Estimates from a network trained on simulations

BaSrMgTe3 in Cmcm; ML-r2SCAN+rVV10 shifted to the HSE06 gap; n(589 nm) 2.59
Mg2NbRh3 in P4/mmm; ML-r2SCAN; R at λ = 633 nm 51.7 %
MgWO4 in Cmcm; ML-r2SCAN; stiffness coefficient c66 41.3 GPa
Ca3Ni2Zn9 in Immm; ML-r2SCAN; electrical resistivity times electron MFP 14.7 ×10⁻¹⁶ Ω m²